formula, space group, system, theory, remark, formation energy with Fermi level at valence band top (charge 0) [eV]
GaAgSiS4, "I-4, #82", "Sn substitutional on Ga, in the growth that favours it most", ML-r2SCAN with HSE06 band edges, further charges may be stable, 1.15